| compound | space group | method | reflectance at 633 nm [%] |
|---|---|---|---|
| BiNbTiSbO4 | No. 65 | ML-r²SCAN+U | 54.7 |
| FeNi2Al8 intermetallic | No. 71 | ML-DFT-r2SCAN | 55.3 |